Machine-learning estimates, not calculations

At the ML-predicted r²SCAN+rVV10 level, a KHgF3 (100) (Pm-3m)/Fe2O3 (0001) (R-3c) stack shows a W_sep of 1.69 J/m2. At the ML-predicted r²SCAN+rVV10 level, an InTe (111) (Fm-3m)/Ti2O3 (0001) (R-3c) stack shows a W_sep of 1.54 J/m2. According to ML-predicted r²SCAN+rVV10, Fm-3m GdSb(100) on Fm-3m Fe3Al(110) has a W_sep of 2.23 J/m2. According to ML-predicted r²SCAN+rVV10, a RhSi (100) (P213)/TaSi2 (10-11) (P6422) stack has a W_sep of 3.37 J/m2. According to ML-predicted r²SCAN+rVV10, a Ru (0001) (P63/mmc)/LaOF (100) (P4/nmm) stack (remark: this method failed a lab check: work of separation) has a W_sep of 0.88 J/m2. According to ML-predicted r²SCAN+rVV10, Fd-3m ScNi2(110) on Fd-3m Si(110) (remark: this method failed a lab check: work of separation) has a W_sep of 4.03 J/m2. According to ML-predicted r²SCAN+rVV10, a Ti2GaN (0001) (P63/mmc)/NbP (103) (I41md) stack has a W_sep of 4.38 J/m2. According to ML-predicted r²SCAN+rVV10, AgMg (110)/RuSi (110) (remark: this method has passed no lab check, and failed one on pairs that react) has a W_sep of 2.53 J/m2. According to ML-predicted r²SCAN+rVV10, P-6m2 MoC(10-10) on P-6m2 ZrTe(10-10) has a W_sep of 0.63 J/m2. According to ML-predicted r²SCAN+rVV10, Fm-3m Cu(111) on F-43m TbNiSb(110) (remark: this method failed a lab check: work of separation) has a W_sep of 2.31 J/m2. According to ML-predicted r²SCAN+rVV10, an Au (100) (Fm-3m)/SrF2 (110) (Fm-3m) stack (remark: this method failed a lab check: work of separation) has a W_sep of 0.52 J/m2. According to ML-predicted r²SCAN+rVV10, a LaNi2 (111) (Fd-3m)/Sr4As2O (110) (I4/mmm) stack (remark: this method failed a lab check: work of separation) has a W_sep of 1.09 J/m2.